ML estimates for materials that may not exist.

Calculations on melt-quenched amorphous Si22Sc14.8Al3.2O37.8N22.2 with ML-r²SCAN (remark: a learned potential made the glass) yield a form. energy of -2.46 eV per atom.
Calculations on melt-quenched amorphous Si29La4.5Al4.1O44.9N17.4 with ML-r²SCAN (remark: a learned potential made the glass) yield a form. energy of -2.45 eV per atom.
Calculations on the (001) surface of AlPO4 in C2/m with ML-r²SCAN+rVV10 yield a VBM depth below vacuum of 7.96 eV.
With ML-r²SCAN, we obtain for the (10-1) GaHgInS4 surface in Pm, monoclinic a surface energy γ of 0.32 J/m^2.
With ML-r²SCAN, we obtain for amorphous SiO2/HfO2 with a mixed-oxide dipole layer (50% Ac, 50% Tm) (remark: a learned potential made the glass; this method failed a lab check; the HfO2 is largely crystalline) a shift in threshold voltage of -0.433 V.
With ML-r²SCAN, we obtain for O12ReTm6 in R-3, rhombohedral an average electron effective mass of 5.1 mₑ.
Calculations on ZrCu5 on diamond(001) with ML-r²SCAN yield an interface energy per unit area of 3.30 J/m^2.
Calculations on the Ni3Si–SiGe(001) interface with ML-r²SCAN with HSE06 band edges (remark: this method failed a lab check) yield an n-type Schottky barrier of 0.70 eV.
Calculations on MnNaO4Ta in Pnma, orthorhombic with ML-r²SCAN+U (remark: without LO-TO splitting) yield an ω_max(Γ) of 871 cm^-1.
Calculations on the (211) surface of Fe2C in I4/mcm with ML-RPBE yield a RPBE adsorption energy of CH3 of 0.53 eV.
With ML-r²SCAN+rVV10, we obtain for amorphous Zr18Sb10Se72 (remark: a learned potential made the glass) an energy of formation from the elements of -0.63 eV per atom.
Calculations on AsHf in R3m, rhombohedral with ML-r²SCAN+rVV10 yield a B0 of 139 GPa.
Calculations on Ta_Fe in AsFe3GaTa2 in R3m, rhombohedral with ML-HSE06 (remark: further charges may be stable) yield a charge-state transition level (+1/0) referenced to the VBM of 1.18 eV.
With ML-r²SCAN with HSE06 band edges, we obtain for MgGa2 on c-BN(001) (remark: this method failed a lab check) an n-type Schottky barrier of 3.03 eV.
Calculations on ordered Mg0.5Zn0.5B2C in P-6, hexagonal with ML-r²SCAN yield an E_f of -0.07 eV per atom.
With ML-HSE06, we obtain for AgF6K2Mg in P4/mmm, tetragonal a predicted energy gap of 0.27 eV.